Estimates, from a fitted model

# ML-estimated elastic modulus [GPa]; ML-estimated heat of formation [eV/atom]; ML-estimated atomic volume [Å³]; ML-estimated highest phonon frequency [wavenumbers]; ML-estimated melting point [K]
NbCu3Te2S2 63 -0.52 22.9 392 1300
Tb₂Er₂Lu₂Si₆O₂₁ 176 -3.56 12.77 1064 2100
Fe₀.₀₄Co₀.₉₆ 205 0.01 11.19 278 1700
Ti₀.₁₂Ta₀.₈₈Te 69 -0.42 24.7 245 1700
Hf₀.₄Zr₀.₆Ga₂ 170 -0.57 17.55 246 1600
Y₀.₇Lu₀.₃ 64 -0.09 32.0 148 1700
Pr₀.₆Y₀.₄B₅.₈₇ 272 -0.48 9.95 1256 2800
Zn3NiN 150 -0.21 12.36 528 1100
V3Ru 275 -0.30 13.54 322 2100
Pr₀.₇₅Sm₀.₂₅ 41.7 -0.06 33.9 123 1200
Zr₉MoN₈ 349 -1.75 12.63 558 2900
Ba₃B₂O₆ 42.6 -3.08 15.79 1218 1500
MnV₂ 197 -0.14 12.95 332 1900
Fe₂Mo₂V₂W₃ 291 -0.05 14.20 312 2000
Hf₄TiCO₄ 284 -2.55 12.29 679 2600
Nd₀.₂₅Sm₀.₇₅ 47.5 -0.05 33.2 124 1300
Hf₀.₅₄Fe₀.₃₇Ga₀.₀₀₀₉Pb₀.₀₈₉₁ 176 -0.31 17.37 255 1800
Ni₀.₇₈Ru₀.₂₂Si (space group No. 198) 206 -0.49 11.73 425 1400
NiPd0.2Cd0.8 120 -0.10 14.64 247 1200
Mo2Pd3 253 -0.08 14.76 240 1800
Sc0.9Ta0.1C 269 -0.73 12.51 839 2600
H3Cl 6.8 -0.16 15.17 3027 110
Dy3TaSi3O13 203 -3.51 12.12 1025 2000
MnNi₇ (space group No. 225) 220 -0.10 11.24 302 1700